Calculated results with some random noise added

Si, cobalt–gallium complex (Coᵢ–Ga_Si) by approximate hybrid DFT (HSE06) → pairing energy (positive if bound) for p-type limit, EF = Ev 0.59 eV
diamond-cubic Ge [Fd-3m], B on Ge's site next to a vacancy of Ge by approximate hybrid DFT (HSE06) → pairing energy (positive if bound) for B_Ge¹⁻ + Vac_Ge⁰ + h⁺ -> (B_Ge–Vac_Ge)⁰ 0.08 eV
zinc-blende SiGe [F-43m], As on Si's site next to B on Ge's site, an ordered alloy by approximate hybrid DFT (HSE06) → pairing energy (positive if bound) for p-type limit, EF = Ev -0.01 eV
HfZrO4 [Pc], Mg on Hf's site next to Ta on Hf's site, an ordered alloy by approximate hybrid DFT (HSE06) (remark: some electrons of Mg_Hf–Ta_Hf(-5) may be the host's own; Mg_Hf–Ta_Hf(-5) may not be converged; some electrons of Ta_Hf(-3) may be the host's own) → pairing energy (positive if bound) for Mg_Hf²⁻ + Ta_Hf³⁻ -> (Mg_Hf–Ta_Hf)⁵⁻ -0.49 eV